Machine-learning estimates for real and hypothetical materials (not simulated directly)

ML-DFT (r2SCAN) predicts that trigonal Ti₅GeSb₄ (P-3m1) has a density of electronic states at ε_F of 0.62 per eV per atom. ML-DFT (r2SCAN) predicts that Mn6BiRhSe4S4 (P4/mmm) has a density of electronic states at ε_F of 0.20 per eV per atom. ML-DFT (r2SCAN) gives monoclinic BaMg₁₁ZnCoNi₂ (C2/m) a density of electronic states at ε_F of 0.48 per eV per atom. ML-DFT (r2SCAN) gives tetragonal CaAg₂ (I4₁/amd) a density of electronic states at ε_F of 0.39 per eV per atom. ML-DFT (r2SCAN) gives hexagonal Zr₈AlSi₂B₇ (P6/mmm) a density of electronic states at ε_F of 0.33 per eV per atom. ML-DFT (r2SCAN) gives tetragonal Ba₂Zn₄NiGa₃ (P-4m2) a density of electronic states at ε_F of 0.48 per eV per atom. ML-r2SCAN+rVV10 gives monoclinic HfTa₂Se₄Te₂ (Pm) a density of electronic states at ε_F of 0.38 per eV per atom. ML-DFT (r2SCAN) predicts that tetragonal Al₃Pd₄In (I4/mmm) has a density of electronic states at ε_F of 0.30 per eV per atom.